Approximate values: calculated results with some random noise added.

Result for Bi substituting for As or P at the In₀.₅Al₀.₅As/InP(001) interface (sheet concentration of 1.43×10¹⁴ atoms/cm²), approximate HSE06 level, segregation energy (from the interior of In0.5Al0.5As): -0.06 eV.
The lowest energy found relative to the nearest pair (charge -3, 4.16 Å apart) that approximate r2SCAN assigns to oxygen-site nitrogen paired with hafnium-site strontium (N_O–Sr_Hf) in ferroelectric orthorhombic HfO₂ is -0.6 eV.
Within approximate HSE06, the top of the highest hop in which the guest moves for vacancy-assisted diffusion of substitutional zirconium on indium sites in In₂O₃ (Ia3̄, bixbyite, 2- charge state) comes to 2.88 eV.
Question: For a tetragonal Si₃Ge(112) [diamond structure (110)]/rhombohedral MoS₂(0001) stack, what is the work of separation in approximate r2SCAN+rVV10? Answer: 0.2 J/m².
With exchange and correlation described by approximate r2SCAN, the binding energy (positive if they attract) (Ca_Zr(0) + H_i(+1) → Ca_Zr–H_i(+1)) for Ca on Zr's site next to interstitial H in monoclinic ZrO2 (P21/c) (remark: the host may rearrange around Ca_Zr–H_i(+1); the host may rearrange around Ca_Zr(0)) is 0.42 eV.
The approximate r2SCAN (VASP, relaxed) number for the segregation energy from the bulk of the B-on-Si substitution with 7 Ti and 2 Si neighbours in the film of the a-Ti₀.₅₀Si₀.₅₀-on-Si contact (site 11, sample 7) is -0.32 eV.
At the approximate HSE06 level, the binding energy (positive if they attract) (between neutral defects) for boron-site silicon paired with a boron vacancy (Si_B–V_B) in BN (F4̄3m) is about 4.96 eV.
For Bi in place of Ge or Si at the interface of Si0.75Ge0.25 on Si(110) (1.19×10¹⁴ per cm²) (remark: the alloy is an ordered stand-in), the segregation energy (from the interior of Si) expected from approximate HSE06 is about 0.0 eV.
For a system consisting of a TiSb₂ contact on InP(100) (remark: this method failed its lab check), the approximate r2SCAN with HSE06 band edges electron barrier is about 0.65 eV.
Approximate r2SCAN puts the upper bound on the migration barrier (in all three dimensions) for platinum interstitial migration in Al₂O₃ (C2/m, θ-phase, neutral charge state) at about 3.10 eV.
[approximate HSE06] The binding energy (positive if they attract) (between neutral defects) for N on Se's site next to Ta on W's site in 2H-WSe2 (P63/mmc) is about 0.3 eV.
